Estimates, from a fitted model

Columns: ML-estimated energy gap [eV]; ML-estimated highest zone-centre phonon frequency [cm⁻¹]; ML-estimated room-temperature thermal conductivity [W/(m K)]; ML-estimated bulk modulus [GPa]; ML-estimated formation enthalpy [eV/atom]
Mo₀.₈₉Ta₀.₁₁S₂, 1.57 468 28.0 59 -0.98
Ni₀.₉₇Mn₀.₀₃O, 3.70 443 21.1 191 -1.27
YbNO₄, 4.12 1346 3.28 76 -1.76
BiSnAgS₄, 1.12 325 0.59 53 -0.37
Sr₂GaTa₀.₂Nb₀.₈Te₆, 0.54 252 0.51 31.9 -0.99
K5Rb2EuF10, 4.77 369 1.37 30.3 -3.23
K4Ge0.9Sn0.1Se4, 2.32 287 0.77 17.0 -1.18
Fe₁.₉V₀.₁O₃, 2.12 682 8.1 200 -1.75
CsSnSe3Ag, 1.65 241 0.313 17.5 -0.69
Rh₀.₃₃₅Ni₀.₃₃₅S₂, 1.04 467 4.42 75 -0.43
W₂InKO₆ (Pnma), 1.10 770 4.00 153 -2.05
SrI₄O₁₁ (P6₃22), 3.92 796 1.17 35.8 -0.81
AlSr₃As₃P₆, 1.30 471 1.43 47.5 -0.76
K0.5Rb1.5RuBr6, 1.43 252 0.55 12.4 -1.16
Na₁.₉₈Cs₀.₀₂CdGe₂Se₆, 2.31 320 0.79 22.7 -0.69
Mg₁.₀₇Sc₁.₉₁Al₀.₀₃O₄, 5.99 678 10.3 166 -3.67